Task: estimate the ML-r²SCAN+rVV10 result for cubic Rb6SrBr8 (space group Fm-3m).
Answer: ΔEf -2.08 eV atom⁻¹

Q: What does ML-r²SCAN give for tetragonal CaAg6Si2 (space group P4/mmm)?
A: The ΔEf is -0.15 eV atom⁻¹.